Predictions of a model fitted to DFT for possibly hypothetical materials

With ML-r2SCAN + SOC, we obtain for CsLi2I3 (cesium lithium iodide) in P-4m2 a spin-splitting energy ΔE (VB) of 0.1 meV.

With ML-r2SCAN + SOC, we obtain for caesium phosphate (Cs3PO4) in Pnma a spin-splitting energy ΔE (VB) of 0.0 meV.